ML estimates for materials that may not exist

When ordered LaZn2Sb0.5As1.5 [P-4m2] is calculated with ML-DFT-r2SCAN, the imaginary part of the interband dielectric function at 2 eV is 17.8.
When Cd3Ge5 [P4/mmm] is calculated with ML-DFT-r2SCAN, the imaginary part of the interband dielectric function at 2 eV is 24.6.
When Zr7Sc3C3N5 [R3m] is calculated with ML-DFT-r2SCAN, the imaginary part of the interband dielectric function at 2 eV is 9.6.
We ran ML-DFT-r2SCAN on Y2Ga4FeCo3Pt4 [P-3] and found that its imaginary part of the interband dielectric function at 2 eV is 19.2.
We ran ML-DFT-r2SCAN on Zr3Nb2Ti [P4/mmm] and found that its imaginary part of the interband dielectric function at 2 eV is 16.3.
When Th3Bi2N2 [C2/m] is calculated with ML-r²SCAN+rVV10, the imaginary part of the interband dielectric function at 2 eV is 10.6.
When Ca2Mg3Sn4 [Cmce] is calculated with ML-DFT-r2SCAN, the imaginary part of the interband dielectric function at 2 eV is 27.4.
When Ba2Y7 [P-62m] is calculated with ML-DFT-r2SCAN, the imaginary part of the interband dielectric function at 2 eV is 17.1.